Estimated by a model fitted to DFT

P-3m1 CaMg2Bi2(0001) on P63/m Ca5P3O12F(0001); surrogate r²SCAN+rVV10; separation work 0.95 J/m²